# Predictions of a model fitted to DFT for real and hypothetical materials (not calculations)

crystal, theory, remark, static relative permittivity
Si0.52Sr0.28K0.2O1.42 glass, ML-r²SCAN, a learned potential made the glass, 8
amorphous H43C27Si13O17 at 2.384 g/cm³, ML-r²SCAN, a learned potential made the glass, 5.5
Si0.89B0.11OxNy glass (N/(N+O) = 0.48), ML-r²SCAN, a learned potential made the glass, 5.8
Si0.85La0.15OxNy glass (N/(N+O) = 0.4), ML-r²SCAN, a learned potential made the glass, 9
Ti0.5La0.43Si0.07O1.785 glass, ML-r²SCAN, a learned potential made the glass, 23
As51Se45Ta4 glass, ML-r²SCAN, a learned potential made the glass, 13
Ga25Sb20Te46W9 glass, ML-r²SCAN, a learned potential made the glass, 24
amorphous Si54C39Mo7 at 2.543 g/cm³, ML-r²SCAN, a learned potential made the glass, 15